# Surrogate-model predictions for real and hypothetical materials (not simulated directly)

We ran ML-r2SCAN+rVV10 on non-crystalline SnGaS (atomic ratio Sn:Ga:S = 41:22:37) (remark: a learned potential made the glass) and found that its Young's modulus is 45.1 GPa.
We ran an ML model of a learned potential on amorphous Sb14As17Si15Te54 and found that its density is 5.06 g/cm³.
When YPtAsO (space group P4/nmm) is calculated with ML-DFT (r2SCAN), the formation energy is -1.99 eV/atom.
We ran ML-DFT (r2SCAN) on the (11-23) face of ordered Hg0.2Cd0.8Te (space group R3m) and found that its surface energy is 0.31 J/m2.